formula  space group  case  method  result
Sc3BAu  Cmmm  -  ML-r2SCAN  ρλ product along the best axis 18.5 ×10⁻¹⁶ Ω m²
Ru<sub>4</sub>Cu<sub>8</sub>ZnSc<sub>16</sub>Ca<sub>3</sub>  #38  -  ML-r2SCAN  reflectance at 550 nm 50.0 %
W3Nb2GeMo3  C2  -  ML-r2SCAN  maximum plasma frequency 4.10 eV
Mg<sub>4</sub>Li<sub>20</sub>Na<sub>3</sub>KTe<sub>16</sub>  #60  -  ML-r2SCAN  electron effective mass along [001] 0.43 m0
AlGeS3  C2/m  -  ML-r²SCAN+rVV10  elastic modulus 54 GPa
ZrPd<sub>3</sub> intermetallic  #139  -  ML-r2SCAN  bare Drude plasma energy 4.20 eV
manganese rhenium oxide (Mn<sub>2</sub>ReO<sub>6</sub>)  #136  -  ML-r²SCAN+U  vibrational Helmholtz free energy at 100 K 67.0 meV atom⁻¹
anti-rutile-type Ti<sub>2</sub>N(110)/Pd(111) interface  -  -  ML-r²SCAN+rVV10  interface distance d<sub>int</sub> 1.60 Å
Fe3Ni3Pd2Pt2Rh2  I-4m2  -  ML-r2SCAN  spin polarization of the density of states at the Fermi level -54 %
CuCoAs2O7  P1  -  ML-r²SCAN+U and HSE06  total IR intensity 6906 km/mol
WN2  P63/mmc  at 300 K  ML-r2SCAN  specific-heat-weighted anharmonic phonon linewidth in percent of frequency 0.14
TaNb<sub>5</sub>Bi<sub>2</sub> intermetallic  #115  -  ML-r2SCAN  predicted fundamental gap including spin–orbit effects 0.00 eV